At the ML-r2SCAN+rVV10 with HSE06 band edges level, Au (001) on an AlN (10−10) substrate shows a Schottky barrier Φn of 3.43 eV. At the ML-r2SCAN+rVV10 with HSE06 band edges level, Pb (111) on a LaInO3 (001) substrate shows a Schottky barrier Φn of 1.46 eV.